# Values estimated by a neural network (not simulated directly)

ML-r2SCAN and r2SCAN+rVV10 run on Cu₅H₂₄C₁₇N₂₂ (space group P1, No. 1) finished: total (electronic + ionic) dielectric constant = 4.65
ML-r2SCAN+U, with HSE06's ε∞ run on NbO(PO4) (space group P-3) finished: total (electronic + ionic) dielectric constant = 14.3
ML-r2SCAN+U, with HSE06's ε∞ run on PoO2 (space group Fm-3m) finished: total (electronic + ionic) dielectric constant = 116
ML-r2SCAN meta-GGA run on NaCa₂ScO₄ (space group Cmmm, No. 65) finished: total (electronic + ionic) dielectric constant = 16.2
ML-r2SCAN and PBEsol+U run on RaNd₂ZnS₅ (space group I4/mcm, No. 140) finished: total (electronic + ionic) dielectric constant = 19.9
ML-r2SCAN and r2SCAN+rVV10 run on Cs2InCoI8O24 (space group P-1) finished: total (electronic + ionic) dielectric constant = 11.1
ML-HSE06 hybrid DFT run on Sr3Sc2O6 (space group I4/mmm) finished: total (electronic + ionic) dielectric constant = 22.5
ML-r2SCAN+U, with HSE06's ε∞ run on Rb₂NaMnO₄ (space group P2₁3, No. 198) finished: total (electronic + ionic) dielectric constant = 7.9
ML-r2SCAN and HSE06 run on Ba₁₃CuAsO₇F₁₉ (space group Pban, No. 50) finished: total (electronic + ionic) dielectric constant = 11.9
ML-r2SCAN+U and HSE06 run on MnTiO₄ (space group Cmmm, No. 65) finished: total (electronic + ionic) dielectric constant = 56.7
ML-r2SCAN and r2SCAN+rVV10 run on K₂AgTaS₄ (space group Fddd, No. 70) finished: total (electronic + ionic) dielectric constant = 7.3
ML-r2SCANh run on Li₂AgAsO₄ (space group I4̄2m, No. 121) finished: total (electronic + ionic) dielectric constant = 7.4
ML-r2SCAN+U and HSE06 run on Fe2(PO4)Cl (space group C2/c) finished: total (electronic + ionic) dielectric constant = 9.0
ML-r2SCAN meta-GGA run on La₃WO₆Cl₃ (space group Cm, No. 8) finished: total (electronic + ionic) dielectric constant = 19.3
ML-r2SCAN meta-GGA run on Ca₂Zr₇O₁₆ (space group R3̄, No. 148) finished: total (electronic + ionic) dielectric constant = 21.0
ML-r2SCAN meta-GGA run on HfZrGeO₆ (space group Imm2, No. 44) finished: total (electronic + ionic) dielectric constant = 20.7
ML-r2SCANh run on ordered Rb₀.₅Li₀.₅O (space group Pnma, No. 62) finished: total (electronic + ionic) dielectric constant = 7.1
ML-r2SCAN and HSE06 run on NbF3 (space group I4/m) finished: total (electronic + ionic) dielectric constant = 5.92
ML-r2SCAN+U and HSE06 run on BiTi(PO₄)₃ (space group R3̄, No. 148) finished: total (electronic + ionic) dielectric constant = 14.2
ML-HSE06 hybrid DFT run on LaNiO3 (space group R-3) finished: total (electronic + ionic) dielectric constant = 26.8
ML-r2SCAN+U, with HSE06's ε∞ run on KNa₂BaFeGe₃Si₄O₁₈ (space group P1, No. 1) finished: total (electronic + ionic) dielectric constant = 6.9
ML-r2SCAN and r2SCAN+rVV10 run on Cs₄Ga₂Ge₆Te₁₀S (space group C2/c, No. 15) finished: total (electronic + ionic) dielectric constant = 11.8
ML-r2SCAN meta-GGA run on InAsS₄ (space group I4̄, No. 82) finished: total (electronic + ionic) dielectric constant = 8.9
ML-r2SCAN+U and HSE06 run on KMnCl3 (space group R-3) finished: total (electronic + ionic) dielectric constant = 7.0